Q: What does ML-r²SCAN give for the (111) surface of Lu17MnAl6O36 (P1)?
A: The surface energy γ is 1.44 J m-2.

Q: What does ML-r²SCAN give for the triclinic Pd₂Fe₂Al₆ZrGd(1 0 0) surface (P1, #1)?
A: The surface energy γ is 1.61 J m-2.